Crystal; Space group; System; Functional; Result
Ca10Cr25Cu6Au9; Ibam; -; ML-DFT (r2SCAN); ħω_p (intraband, unscreened) 2.14 eV
Be1 Cr4 Hg1 Se8; F-43m, No. 216; 300 K; ML-DFT (r2SCAN); upper cut-off frequency enclosing 50% of the integrated spectral thermal conductivity κ(ω) 34.9 cm-1
Bi6 In4 Ti1 Zr1; P63/mmc, No. 194; -; ML-r²SCAN+rVV10; total solar absorptance of an opaque surface 32.9 %
Ag1 Co3 F16 Mg2 Sn2; Cm, No. 8; -; ML-r²SCAN+U; energy separation to the next conduction band of the same spin 0.14 eV